tetragonal Zr₂CaIr₄As₃ in P4̄m2, no. 115 was studied in ML-DFT (r2SCAN), where its estimated electronic band gap equals 0.00 eV. Sb(0001) deposited on orthorhombic perovskite-type LaScO₃(100) was studied in ML-r²SCAN+rVV10 with HSE06 band edges, where its electron barrier height equals 3.17 eV. Within ML-r²SCAN with HSE06 band edges, Zr on La's site in LaGdO3 in P4/nmm (in the growth that favours it most) (remark: further charges may be stable) is found to have a formation energy for EF in the middle of the band gap of -0.26 eV. Within ML-DFT (r2SCAN), V6CrCo in Cmmm is found to have an estimated electronic band gap of 0.00 eV. Within ML-r²SCAN+rVV10, rhombohedral KS (dipotassium disulfide) in R3m, no. 160 is found to have a shear modulus of 9.4 GPa. Within ML-r²SCAN with HSE06 band edges, the interface between YCu₅ and Si(001), with segregated Sr (remark: this method failed a lab check) is found to have an electron barrier height of 0.23 eV. A (0 1 0)-oriented surface of monoclinic MnIn₂Cr₂S₆ in C2/m, no. 12 was studied in ML-RPBE, where its CO adsorption energy using the revised PBE functional of Hammer, Hansen and Nørskov equals -0.51 eV. Within ML-r²SCAN+rVV10, a F4̄3m HoNiSb(110)/Fm3̄m BaTe(100) stack (remark: this method failed a lab check) is found to have an interface separation energy of 0.90 J/m2. Bi(0001) deposited on orthorhombic perovskite-type YAlO₃(100) was studied in ML-r²SCAN+rVV10 with HSE06 band edges, where its electron barrier height equals 3.62 eV. the interface between Zr₂Si and 4H-SiC(0001̄) was studied in ML-r²SCAN with HSE06 band edges (remark: this method failed a lab check), where its electron barrier height equals 1.38 eV. orthorhombic La₄YSc in Cmmm, no. 65 was studied in ML-DFT (r2SCAN), where its shear modulus equals 18.5 GPa. Within ML-r²SCAN with HSE06 band edges, Fe on Ga's site in In7GaAl24P32 in P-43m (remark: further charges may be stable) is found to have a (1+/0) charge transition level above the VBM of 0.11 eV. an I4/mmm Sr₄As₂O(101)/Pm3̄m SrTiO₃(100) stack was studied in ML-r²SCAN+rVV10 (remark: this method failed a lab check), where its interface separation energy equals 1.58 J/m2. Within ML-r²SCAN+rVV10, amorphous Si61Ba34Co5 oxynitride with 55% N (remark: a learned potential made the glass) is found to have a density ρ of 4.09 g/cm^3. Within ML-DFT (r2SCAN), monoclinic Ta₂Nb₅Ga₄W₆ in Cm, no. 8 is found to have a plasma frequency ωp of 3.21 eV. Within ML-DFT (r2SCAN), a (2 0 1̄)-oriented surface of monoclinic Ag₂NpO₂(PO₄)₂ in C2/m, no. 12 (from the bulk band edges) is found to have a VBM depth below vacuum of 7.47 eV. Within ML-r²SCAN+rVV10 with HSE06 band edges, I4/mmm Gd2BiO2(101) on C2/m Al2O3(100) (remark: this method failed a lab check; 4f levels left out) is found to have an electron barrier height of 2.03 eV. Within ML-r²SCAN+rVV10 with HSE06 band edges, interstitial S in Cs4Fe2S5 in P-1 (in the growth that favours it most) (remark: further charges may be stable) is found to have a formation energy for EF in the middle of the band gap of 0.59 eV. A (0 0 1)-oriented surface of orthorhombic BaPd₅Sn₃ in Cmcm, no. 63 was studied in an ML model of the study of adsorption in HSE06+D4 (starting from r²SCAN+rVV10's structures), where its O adsorption energy (HSE06+D4) equals 0.27 eV. Within ML-DFT (r2SCAN), a (112̄0)-oriented surface of hexagonal Hf₂NbB₆ in P6/mmm, no. 191 is found to have a WF of 4.30 eV. Within ML-DFT (r2SCAN), a (2 1 1)-oriented surface of tetragonal Pb₂InO₆ in P4₂/mnm, no. 136 is found to have a specific surface energy of 0.90 J/m2. Within ML-r²SCAN+rVV10, a P2₁ Te₂O₅(001)/P3̄m1 La₂O₃(0001) stack (remark: this method failed a lab check) is found to have an interface separation energy of 1.01 J/m2. P6₃/mmc C(0001) on top of C2/c SrAl₄O₇(001) was studied in ML-r²SCAN+rVV10 with HSE06 band edges (remark: this method failed a lab check), where its electron barrier height equals 2.64 eV. Within an ML model of a learned potential, amorphous Si₀.₅Y₀.₄₇Ti₀.₀₃O₀.₉₂N₀.₅₆₄ is found to have a density ρ of 4.09 g/cm^3.